Machine-learning estimates for possibly hypothetical materials (not calculations)

## Cl4 K2 Mg1 (space group Pbam)
ML-r2SCAN+rVV10 results
effective mass of electrons: 0.44 m_e

## Co2 F2 O7 Te2 (space group P-1)
ML-r2SCAN+U+rVV10 results
effective mass of electrons: 0.71 m_e

## Ho3 N1 Te3 (space group P21/c)
ML-r2SCAN+rVV10 results
effective mass of electrons: 1.19 m_e

## Cs4RbF5 (space group Pmm2)
ML-r2SCAN+rVV10 results
effective mass of electrons: 0.48 m_e